Surrogate-model predictions

We ran ML-estimated r2SCAN+rVV10 on cubic titanium nitride (100) on rhombohedral RbYS2(10-14) (remark: this method failed a lab check: work of separation) and found that its work of separation is 0.64 J/m².
We ran ML-estimated r2SCAN+rVV10 on Fm-3m Yb(100) on Im-3m Na(100) and found that its work of separation is 0.72 J/m².
When P-4m2 Si3Ge(110) [diamond structure (100)] on R-3m Ba3As2O8(01-12) is calculated with ML-estimated r2SCAN+rVV10, the work of separation is 1.32 J/m².
We ran ML-estimated r2SCAN+rVV10 on P-3m1 Ag2F(10-10) on Im-3m Nb(100) and found that its work of separation is 3.32 J/m².
We ran ML-estimated r2SCAN+rVV10 on Ibam Ti6Ge5(011) on P-3m1 Ta2C(0001) and found that its work of separation is 3.83 J/m².
When the tantalum hemicarbide (0001)–lead(111) interface is calculated with ML-estimated r2SCAN+rVV10 (remark: this method has passed no lab check, and failed one on pairs that react), the work of separation is 2.69 J/m².
When NaCl-type lithium iodide (110) on zinc-blende boron nitride (110) is calculated with ML-estimated r2SCAN+rVV10, the work of separation is 0.37 J/m².
When pyrite-type palladium diarsenide (100) on rhombohedral nickel chloride (0001) is calculated with ML-estimated r2SCAN+rVV10 (remark: this method failed a lab check: work of separation), the work of separation is 0.25 J/m².
When trigonal Sb2Te(0001) on cubic ruthenium aluminide (111) is calculated with ML-estimated r2SCAN+rVV10, the work of separation is 3.42 J/m².
When scheelite-type SrZnF4(001) on cubic germanium(110) is calculated with ML-estimated r2SCAN+rVV10, the work of separation is 0.37 J/m².
When hexagonal YCu5(0001) on cubic SrPd2(111) is calculated with ML-estimated r2SCAN+rVV10, the work of separation is 2.35 J/m².
We ran ML-estimated r2SCAN+rVV10 on B1 thorium monoselenide (100) on B1 lutetium nitride (100) (remark: this method failed a lab check: work of separation) and found that its work of separation is 0.73 J/m².